Surrogate-model predictions

2H-WS2 [P63/mmc], C on S's site next to Sn on W's site
functional: estimated HSE06
Eb (positive = bound) for C_S^-1 + Sn_W^-1 -> (C_S–Sn_W)^-2: 0.28 eV

monoclinic gallium sesquioxide, complex formed by a substitutional carbon impurity at the oxygen site and a substitutional phosphorus impurity at the oxygen site
functional: ML-predicted HSE06
Eb (positive = bound) for Fermi energy at mid-gap: 1.79 eV

diamond cubic Si [Fd-3m], Bi on Si's site next to Pd on Si's site
functional: ML-estimated HSE06
Eb (positive = bound) for Fermi energy at the conduction band edge: 0.79 eV

c-boron nitride, complex formed by a nitrogen-on-boron antisite and a boron vacancy
functional: ML-HSE06
Eb (positive = bound) for N_B^+1 + V_B^0 -> (N_B–V_B)^+1: 1.97 eV